crystal, space group, system, functional, remark, result
CaRh2Sn2, I4/mmm, (103) surface, an ML model of the study of adsorption in HSE06 (starting from r2SCAN's structures), -, ΔE_ads(OH) at the HSE06 level -0.70 eV
Zn0.1875Cd0.8125Se/InP on GaSb(001), -, -, ML-HSE06 + spin-orbit coupling, this method failed a lab check, valence-band edge of the first layer above that of the second layer -0.46 eV
KTeOF3, P42/n, -, ML-r2SCAN+rVV10, -, predicted band-gap energy 4.87 eV
TiNbSb, Pnma, -, ML-r²SCAN, -, Drude plasma energy ħΩ_p 2.64 eV
RbNiUS4(001) surface, P21/m, -, ML-r2SCAN+rVV10, -, surface energy 0.29 J/m2
GeS2, P21/c, Ge_{i} defect, ML-r2SCAN with HSE06 band edges, further charges may be stable, (-1/0) level relative to the valence band maximum 2.62 eV
Nb, -, dilute solid solution of sulfur, ML-r²SCAN, -, enthalpy of dissolution of the solute from its elemental form -0.95 eV
Ca2FeC4, Ibam, -, ML-r²SCAN, -, average linear thermal expansion coefficient at 300 K 9.1 10⁻⁶/K
InCrSe3, Pnma, -, ML-HSE06, -, predicted band-gap energy 1.78 eV
kappa-Al2O3, -, Mg_{Al} defect, ML-HSE06, further charges may be stable, (-1/0) level relative to the valence band maximum 1.01 eV
CsPbAsS4(101) surface, P21, -, ML-r2SCAN+rVV10, -, surface energy 0.27 J/m2
FrMoO2F3, Imma, -, ML-r²SCAN, -, hole effective mass 4.8 m₀
MnIr4Ga3, Pmmm, (001) surface, ML-r²SCAN, -, E_ads of CO (r2SCAN) -2.10 eV
La, P63/mmc, dilute solid solution of silicon, ML-r²SCAN, -, enthalpy of dissolution of the solute from its elemental form -1.04 eV
Pb5TiO8, Cccm, -, ML-HSE06, -, predicted band-gap energy 2.53 eV
non-crystalline Se0.8Ga0.1Nb0.1, -, -, ML-r²SCAN, a learned potential made the glass, dielectric constant κ (static) 11.7